# Approximate values from a learned model for known or invented materials (not calculations)

At the ML-r2SCAN meta-GGA level, La5MnGa2 in Pbam, no. 55 shows a plasma frequency ω_p of 1.8 eV.
At the ML-HSE06 hybrid DFT level, ZrNiGePtN2O12 in C2221, no. 20 shows an estimated energy band gap of 3.5 eV.
According to ML-r²SCAN+U+rVV10, Mn3V(PO4)4 in Pm, no. 6 has an electron band mass of 2.0 mₑ.
At the ML-r2SCAN meta-GGA level, a neutral N vacancy in SrNi2N2 in I4/mmm (N-rich) shows an energy of formation of 1.1 eV.
At the ML-r2SCAN meta-GGA level, Ba4CuNiP5 in P321, no. 150 shows an estimated energy band gap of 0.0 eV.
According to ML-r2SCAN meta-GGA, amorphous Sb23As4Te55S18 (remark: a learned potential made the glass) has a dielectric constant κ (static) of 36.
At the ML-r²SCAN+rVV10 with HSE06 band edges level, P-3m1 Co2AlSi2(0001) on I41/amd HfSiO4(110) (remark: this method failed a lab check) shows a Schottky barrier height for electrons of 2.0 eV.
At the ML-HSE06+SOC level, the Al0.9375Ga0.0625As0.625P0.375–aluminum arsenide heterointerface, coherently strained to (001)-oriented InAs (remark: this method failed a lab check) shows a hole barrier from Al0.9375Ga0.0625As0.625P0.375 into AlAs of 0.0 eV.
At the ML-r²SCAN+rVV10 with HSE06 band edges level, cubic zinc gallate (110) on a cubic gallium arsenide (110) substrate shows a hole barrier from ZnGa2O4 into GaAs of -3.3 eV.
According to ML-r²SCAN+rVV10, amorphous Te77B12Y6Ga5 oxide (remark: a learned potential made the glass) has a formation energy relative to the pure elements of -1.4 eV/atom.
According to ML-r2SCAN meta-GGA, Zr2AgZn in P4mm, no. 99 has a ΔH_f of -0.2 eV/atom.
According to ML-r²SCAN+rVV10 with HSE06 band edges, the copper(111)/β-silicon nitride-structured silicon nitride (10−10) interface has a Schottky barrier height for electrons of 3.7 eV.